These calculated values have been blurred a little, so none is exact

approximate HSE06 run on 4H-SiC, P substituting for Si paired with S substituting for C finished: binding energy E_b (E_F = E_v + E_g/2, positive means attraction) = -0.9 eV
approximate HSE06 run on wurtzite GaN [P63mc], Mg on Ga's site next to Si on Ga's site finished: binding energy E_b (n-type limit, E_F = E_c, positive means attraction) = 0.49 eV
approximate r2SCAN run on wurtzite AlN [P6₃mc], diffusion of Al-site Be via Al vacancies, 4- charge state (remark: The guest and the vacancy have formal charges of one sign, so they may repel, and be kept together only by the definition) finished: (0 0 1) in-plane migration barrier = 2.12 eV
approximate HSE06 run on theta-Al2O3 [C2/m], Hf on Al's site next to interstitial H finished: binding energy E_b ((Hf_Al–Hᵢ)²⁺ formed from Hf_Al⁺ + Hᵢ⁺, positive means attraction) = -0.66 eV